A fitted model's guesses for materials that may not exist (not first-principles results)

compound & symmetry & functional & remark & result \\
\hline
anti-K2NiF4-type Ca$_4$P$_2$O(101)/orthorhombic LaYO$_3$(001) heterostructure, lattice match 2 & - & ML-r2SCAN+rVV10 with HSE06 band edges & - & band offset CBM(Ca$_4$P$_2$O) − CBM(LaYO$_3$) -1.7 eV \\
LuCu$_3$O$_2$(SeO$_3$)$_2$Cl & Pmmn & ML-r2SCAN meta-GGA & - & C$_{66}$ 35 GPa \\
non-crystalline (B$_2$O$_3$)$_{0.286}$(SiO$_2$)$_{0.496}$(Al$_2$O$_3$)$_{0.218}$ & - & ML-r2SCAN+rVV10 & a learned potential made the glass & average number of nearest neighbors per cation 3.7 \\
Sr$_4$Ca$_2$C$_3$I$_3$Br$_3$N$_6$ & P$\bar{1}$ & ML-HSE06 hybrid DFT & - & predicted direct gap E$_g$,dir with spin-orbit coupling included 5.1 eV \\
Zr$_2$Pt$_2$InAs & I$\bar{4}$2d & ML-r2SCAN meta-GGA & - & predicted change in band gap per unit volumetric strain -1.7 eV \\
CaMgSb & P4/nmm & ML-r2SCAN meta-GGA & - & v$_t$ 2.7 km s⁻¹ \\
SrHf2Sn2Ge3Se16 & P2/m & ML-HSE06 hybrid DFT & - & predicted direct gap E$_g$^dir 1.3 eV \\
La$_3$Mn$_{11}$V$_{12}$Bi$_4$O$_{44}$ & Im$\bar{3}$ & ML-r2SCAN+U & - & largest local moment 4 μB \\
KCuHgSiTe4 & P31 & ML-r2SCAN+rVV10 & - & effective mass of electrons in the (001) plane 0.3 mₑ \\
Ba3Ho3SnAuN2 & P-4m2 & ML-r2SCAN+rVV10 & - & average volume per atom 27 A^3/atom \\
Ca$_4$N$_2$S & Cmcm & ML-HSE06 hybrid DFT & - & predicted direct gap E$_g$^dir 1.9 eV \\
Sc$_3$GeSe$_2$ & Fddd & ML-r2SCAN+rVV10 & - & DOS(E$_F$) 0.31 per eV per atom \\
Na2MnRh2Se6 & C2/m & ML-r2SCAN+rVV10 & - & predicted direct gap E$_g$^dir 0.6 eV \\
ScCrO$_3$ & R$\bar{3}$ & ML-r2SCAN meta-GGA & - & r2SCAN band gap without spin-orbit coupling 2.9 eV \\
tetragonal PrOI(001) covered by face-centered cubic Au(111) & - & ML-r2SCAN+rVV10 & - & shortest film–substrate distance 3.3 Å \\
MgSnTe$_2$ & R3m & ML-r2SCAN+rVV10 and r2SCAN & - & maximum d$_{33}$ over all directions 30 pC/N \\